Rough figures, taken from calculations and perturbed at random

α-aluminum oxide (R-3c), pair made of a carbon dopant on an oxygen site and a calcium dopant on an aluminum site by approximate DFT-HSE06 (remark: the host may rearrange around C_O–Ca_Al(+2)) => transition level above valence band (+2/+1) 2.14 eV
β-silicon nitride, pair made of a carbon dopant on a nitrogen site and antisite silicon on the nitrogen sublattice by approximate DFT-HSE06 => transition level above valence band (0/-2) 5.03 eV
m-hafnia, pair made of a carbon dopant on an oxygen site and a titanium dopant on a hafnium site by approximate DFT-HSE06 (remark: some electrons of C_O–Ti_Hf(-3) may be the host's own) => transition level above valence band (-2/-3) 5.02 eV
diamond (carbon), pair made of substitutional phosphorus and a hydrogen interstitial by approximate DFT-HSE06 (remark: P_C–H_i(+2) is lower with its parts further apart) => transition level above valence band (+2/+1) 0.5 eV
c-silicon, pair made of the vacancy and a hydrogen interstitial by approximate DFT-HSE06 => transition level above valence band (0/-1) 0.83 eV
wurtzite aluminum nitride, pair made of a carbon dopant on a nitrogen site and a scandium dopant on an aluminum site by approximate DFT-HSE06 => transition level above valence band (+3/0) 0.64 eV
4H-silicon carbide (P63mc), pair made of a boron dopant on a carbon site and a silicon vacancy by approximate DFT-HSE06 (remark: B_C–v_Si(-1) can rearrange into a lower defect; B_C–v_Si(-2) can rearrange into a lower defect; B_C–v_Si can rearrange into a lower defect) => transition level above valence band (-1/-2) 1.95 eV
low quartz (silica), pair made of a gallium dopant on a silicon site and a nitrogen dopant on an oxygen site by approximate DFT-HSE06 => transition level above valence band (-1/-2) 5.14 eV
cubic scandia (Ia-3), pair made of a magnesium dopant on a scandium site and a magnesium dopant on a scandium site by approximate DFT-HSE06 (remark: the host may rearrange around Mg_Sc–Mg_Sc(+2); the host may rearrange around Mg_Sc–Mg_Sc(+1)) => transition level above valence band (+2/+1) 0.66 eV
monoclinic HZO (Pc), titanium dopant on a hafnium site, long-range-ordered alloy by approximate DFT-HSE06 => transition level above valence band (-1/-2) 5.18 eV
zinc-blende SiGe, pair made of an arsenic dopant on a silicon site and an arsenic dopant on a silicon site, long-range-ordered alloy by approximate DFT-HSE06 (remark: As_Si–As_Si(+2) can rearrange into a lower defect; As_Si–As_Si can rearrange into a lower defect) => transition level above valence band (+2/+1) 0.58 eV
diamond-cubic Ge (Fd-3m), vacancy of Ge next to interstitial Li by approximate DFT-HSE06 (remark: the atom fills the vacancy) => transition level above valence band (-2/-3) 0.82 eV
α-gallium nitride, pair made of a carbon dopant on a gallium site and a scandium dopant on a gallium site by approximate DFT-HSE06 => transition level above valence band (+1/0) 3 eV
anatase TiO2 (I41/amd), N on O's site next to N on O's site by approximate DFT-HSE06 (remark: N_O–N_O(+8) has rearranged away from the named sites; N_O–N_O(+8) may not be converged; N_O–N_O(+6) may not be converged; a level of N_O–N_O may be missing) => transition level above valence band (+8/+6) 0.33 eV
h-boron nitride (P63/mmc), antisite boron on the nitrogen sublattice by approximate DFT-HSE06 => transition level above valence band (-1/-2) 4.35 eV